# Predictions of a model fitted to DFT for possibly hypothetical materials (not first-principles results)

At the ML-r2SCAN meta-GGA level, a single zirconium impurity atom in Pt (platinum) in Fm3̄m shows an enthalpy of solution from the pure element of -4.37 eV.
At the ML-r2SCAN meta-GGA level, the Tl impurity in Ta at T = 550 K shows a ΔG_seg at grain boundaries of -0.53 eV.
At the ML-r2SCAN meta-GGA level, La4NPSe2 in P2/m shows a plasma frequency of 3.09 eV.
At the ML-r2SCAN meta-GGA level, (Mg,Zr)O_x-inserted amorphous SiO₂/HfO₂ at a cation dose of 10.9×10¹⁴ cm⁻² (50% Mg, 50% Zr) (remark: a learned potential made the glass; this method failed a lab check; the HfO2 is largely crystalline) shows a V_t shift of -0.186 V.
According to ML-HSE06 hybrid DFT, CaIn₂F₁₂ in P4̄m2 has a clamped-ion dielectric permittivity ε(∞) of 2.09.
At the ML-r2SCAN+rVV10 with HSE06 band edges level, Fm-3m CoSi2(110) on R-3c InF3(10-14) (remark: this method failed a lab check) shows a Schottky barrier Φ_n of 1.16 eV.
According to ML-r2SCAN+rVV10, 1L-WSi₂N₄ supported on Ag(100) has a W_ad (unrelaxed) of 0.43 J m⁻².
According to ML-r2SCAN meta-GGA, RhSnSbO₆ in Cmmm has a clamped-ion permittivity ε_∞ computed with the r2SCAN functional of 5.42.